Machine-learning estimates, not calculations

| Crystal | Symmetry | System | Functional | Remark | Result |
|---|---|---|---|---|---|
| m-HfO₂ | - | zirconium substituting for hafnium complexed with the vanadium interstitial | ML-estimated DFT-HSE06 | - | E_bind (positive means attraction) for (Zr_{Hf}–vanadiumᵢ)²⁺ from Zr_{Hf}⁰ + vanadiumᵢ²⁺ 0.06 eV |
| 3C-SiC | F-43m | Cl on Si's site next to Ru on Si's site | surrogate DFT-HSE06 | - | E_bind (positive means attraction) for (Cl_{Si}–Ru_{Si})³⁺ from Cl_{Si}²⁺ + Ru_{Si}¹⁺ -0.1 eV |
| theta-Al₂O₃ | - | S_{O}–Sc_{Al} center | ML-predicted DFT-HSE06 | - | E_bind (positive means attraction) for (S_{O}–Sc_{Al})³⁺ from S_{O}³⁺ + Sc_{Al}⁰ 0.5 eV |
| diamond cubic Si | - | Zn_{Si}–Naᵢ center | ML-DFT-HSE06 | - | E_bind (positive means attraction) for (Zn_{Si}–Naᵢ)¹⁻ from Zn_{Si}²⁻ + Naᵢ¹⁺ 1.12 eV |
| β-Ga2O3 | C2/m | La on Ga's site next to La on Ga's site | ML-estimated DFT-HSE06 | shallow levels aren't counted | transition level ε(1+/0) measured from the VBM 0.66 eV |
| m-ZrO₂ | - | Ba_{Zr}–P_{Zr} center | surrogate DFT-HSE06 | - | E_bind (positive means attraction) for (Ba_{Zr}–P_{Zr})²⁺ from Ba_{Zr}¹⁺ + P_{Zr}¹⁺ 1.35 eV |
| α-BeO | - | Lu_{Be}–Feᵢ center | ML-estimated DFT-HSE06 | - | E_bind (positive means attraction) for (Lu_{Be}–Feᵢ)³⁺ from Lu_{Be}¹⁺ + Feᵢ²⁺ -1.25 eV |
| 2H-AlN | - | Hᵢ–Nᵢ center | ML-DFT-HSE06 | - | E_bind (positive means attraction) for neutral defects 3.86 eV |